Neural-network predictions for possibly hypothetical materials:

1. amorphous Tb1O0.6N0.6 on Ge7Sn: ML-r²SCAN with hybrid band edges (remark: a learned potential made the glass; this method failed a lab check; 4f levels left out) conduction-band offset ΔEc (barrier for electrons) 1.66 eV
2. a-Ge₂Ga₂O₇/GaN: ML-r²SCAN with hybrid band edges (remark: a learned potential made the glass; this method failed a lab check) conduction-band offset ΔEc (barrier for electrons) 0.75 eV
3. a-Si₀.₆La₀.₄O₁.₈/WS₂ monolayer: ML-r²SCAN with hybrid band edges (remark: a learned potential made the glass; this method failed a lab check) conduction-band offset ΔEc (barrier for electrons) 2.83 eV
4. amorphous In2Sr2O5 on GaN: ML-r²SCAN with hybrid band edges (remark: a learned potential made the glass; this method failed a lab check) conduction-band offset ΔEc (barrier for electrons) -0.40 eV